Values estimated by a neural network for materials that may not exist (not first-principles results):

ML-DFT-r2SCAN run on Cu3SnO4 (space group Cm) finished: plasma energy = 1.10 eV
ML-DFT-r2SCAN run on AuRb3Si4 (space group Pmmn) finished: m_h* = 0.58 m0
ML-DFT-HSE06 run on Ca6Ge2RuO12 (space group P21/c), Ge vacancy (remark: further charges may be stable) finished: (+/0) donor level above the valence band = 0.45 eV
ML-DFT-r2SCAN run on (0001) Mn4BaK2 surface (space group R-3m) finished: surface formation energy = 0.13 J m-2
ML-DFT-r2SCAN run on K3YSi2Bi2O10 (space group P-1) finished: effective mass of electrons = 1.37 m0
ML-HSE06+SOC run on Ge/AlAs0.1875P0.625Sb0.1875 heterojunction, strained to Si0.75Ge0.25 (001) (remark: this method failed a lab check) finished: valence band offset of Ge with respect to AlAs0.1875P0.625Sb0.1875 = 1.07 eV
ML-r²SCAN+rVV10 run on single-layer WSSe (Se side down)/AuAl2 (111) finished: work of separation without relaxation = 0.48 J m-2
ML-r²SCAN+rVV10 with HSE06 band edges run on P63/mmc Sm(0001) on F-43m ScPdSb(100) (remark: this method failed a lab check; 4f levels left out) finished: Schottky barrier height for electrons = 0.39 eV